Rough figures, taken from calculations and perturbed at random

- wurtzite gallium nitride, defect pair of a Ge-on-Ga substitution and a Ge-on-Ga substitution (GeGa–GeGa): approximate DFT-HSE06 pairing energy for (Ge_Ga–Ge_Ga)^{+2} from Ge_Ga^{+1} + Ge_Ga^{+1} (energy released on pairing) -0.59 eV
- ZnTe (F-43m), Ni migration by the vacancy mechanism, zinc-blende, on Zn's site, paired with a vacancy of Zn, charge -2, unpaired electrons: 2: approximate DFT-r2SCAN migration barrier for 3D diffusion 1.65 eV
- orthorhombic hafnium oxide (Pca21, No. 29), defect pair of a Sr-on-Hf substitution and a Mg-on-Hf substitution (SrHf–MgHf): approximate DFT-HSE06 (remark: the host may rearrange around Mg_Hf–Sr_Hf(0); the host may rearrange around Mg_Hf–Sr_Hf(-2)) (0/-2) transition level below the conduction band 4.77 eV
- 4H-SiC (P63mc), C on Si's site next to F on C's site: approximate DFT-HSE06 pairing energy for (C_Si–F_C)^{-3} from C_Si^{0} + F_C^{-1} + 2 e⁻ (energy released on pairing) 2.42 eV